Estimates from a network trained on simulations for known or invented materials (not first-principles results)

[ML-r2SCAN meta-GGA] LaNaS4Sr2 (P2/m): electron density of states mass = 0.76 m_e